Machine-learning estimates, not calculations

| crystal | symmetry | case | theory | remark | transition level above valence band (0/-1) [eV] |
|---|---|---|---|---|---|
| HfO2 | Pca21 | Al on Hf's site next to Nb on Hf's site | ML-HSE06 | shallow levels aren't counted | 4.12 |